Calculated results with some random noise added

{"compound": "HfO2", "space_group": "Pca21", "system": "Al on Hf's site", "method": "approximate HSE06", "remark": "the host may rearrange around Al_Hf(+1)", "ε(+1/0) − E_v [eV]": 0.27}
{"compound": "3C-silicon carbide", "space_group": "F4̄3m", "system": "pair made of B replacing C and a C-site vacancy", "method": "approximate HSE06", "binding energy (positive if bound) for neutral pair from neutral constituents [eV]": 1.83}